formula, symmetry, functional, Fermi velocity vF (rms) [×10⁵ m/s]
Ca2Mn2Si2N, No. 12, ML-r2SCAN, 3.03
Dy2MnIr3, No. 194, ML-r2SCAN, 2.98
AlRh3In2, No. 164, ML-r2SCAN, 5.74
La2AuZn2, C2/m, ML-r2SCAN, 2.93
Ni4Sb3Te, No. 187, ML-r2SCAN, 5.86
Pr2Co2I, P63/mmc, ML-r²SCAN+rVV10, 2.96
V14SbCu, No. 123, ML-r2SCAN, 2.46
Mg25Zn12Ni10Ru8, No. 167, ML-r2SCAN, 2.91
Ta3V4Sn3C5, R3m, ML-r2SCAN, 3.62
HfZrGeIr, No. 216, ML-r2SCAN, 3.93
Ir2ZrZn, I4/mmm, ML-r2SCAN, 7.78
Sc2AgGa3, No. 156, ML-r2SCAN, 4.14
Ni4Ir2ZnSi, No. 111, ML-r2SCAN, 3.26
Zr9NbVGa3C7, No. 164, ML-r2SCAN, 3.66
AgAuIn, I4mm, ML-r2SCAN, 13.4
ZrNbS, Immm, ML-r2SCAN, 4.68
HfGeTe, No. 129, ML-r2SCAN, 8.1
Ba6Sr7, R-3m, ML-r2SCAN, 1.92
Sc2Ru12Si7, No. 174, ML-r2SCAN, 1.67
Sr5MgCu4, No. 123, ML-r2SCAN, 5.19
Hf2Ta15Sn12Bi27Sb6, No. 123, ML-r2SCAN, 5.29
BaTi2Cu4Ge4, Immm, ML-r2SCAN, 3.12
La2TaCo8Ni4Sn7, No. 1, ML-r2SCAN, 1.73
Ta5Rh, No. 12, ML-r2SCAN, 5.53
RhCuSe4, No. 44, ML-r2SCAN, 3.32
CaTePt, No. 12, ML-r²SCAN+rVV10, 4.00
Si2Ga3Sn, Cm, ML-r2SCAN, 7.69
Y2Pt12Si7, P-3, ML-r2SCAN, 3.59
Ca12Te2P5S9N6, No. 63, ML-r²SCAN+rVV10, 4.39
Th4BiPI2, No. 10, ML-r²SCAN+rVV10, 3.65
YNiCuGaSn, No. 129, ML-r2SCAN, 6.07
Hf2TiPt3, P4/mmm, ML-r2SCAN, 5.22